Estimates, from a fitted model

# ML-estimated lattice constant [Angstrom]; ML-estimated Debye temperature [K]; ML-estimated melting temperature [kelvin]
rubidium mercury phosphide (Rb4HgP2) (R-3m): 5.814 143 894
intermetallic GdCoPd (F-43m): 7.17 231 1364
zirconium cadmium oxide (Zr0.81Cd0.19O2) (P42/nmc): 4.787 481 2171
Sc2Ag (R-3m): 5.961 292 1376
CeGePd2 (P63/mmc): 4.625 212 1530
YBO4 (I41/amd): 6.76 607 1677
Na2Ni1.68Co0.32TeO6 (P63/mcm): 5.580 424 1442
ZrFe2Ge (Fm-3m): 6.248 471 1857
silver iron chloride (Ag3FeCl4) (P4122): 6.74 170 736
Cu0.02Ag0.98I (F-43m): 6.63 101 733
intermetallic SmIr2Sn2 (I4/mmm): 4.409 215 1919
intermetallic Rh2In (Fd-3m): 5.288 272 1654
platinum bromide (PtBr2) (R-3m): 4.513 123 701
BaScSb (F-43m): 4.798 213 1817
LaGe0.62Pb2.38 (Pm-3m): 4.843 150 1165
intermetallic Mn0.1001Al0.004Fe0.329Co0.567 (Im-3m): 4.709 455 1661
potassium vanadium selenide (KVSe2) (P63/mmc): 3.781 254 1382
intermetallic Ti2CoOs5In2 (P4/mbm): 7.52 314 1916
chromium gallium oxide (Cr0.39Ga1.61O3) (R-3c): 5.472 589 1967
ytterbium copper oxide (Yb2Cu3O6) (R-3c): 6.56 366 1825
Ba2LaOsO6 (Fm-3m): 7.80 335 2224
MnPPd1.32Pt3.68 (P4/mmm): 3.699 250 1485
intermetallic CeIn1.58Cu0.42 (P63/mmc): 7.13 204 1274
Cu4Sr4Si4C4ClO28 (I4/m): 9.16 396 1278
CeB2Rh2Br (I4/mmm): 5.203 318 1714
copper silver carbide (CuAgC2) (P4/mmm): 3.459 288 1022
intermetallic Ho4PdGa12 (Im-3m): 8.75 320 1279
calcium sodium iron arsenide (Ca0.6Na0.4Fe2As2) (I4/mmm): 3.838 272 1408
intermetallic Yb4CdNi (F-43m): 12.10 160 882
Ni2Zn2SF6 (Fd-3m): 8.51 390 1307
Ta3Si (P42/n): 8.38 301 2501
intermetallic Ta3Ga (Pm-3n): 5.274 240 2235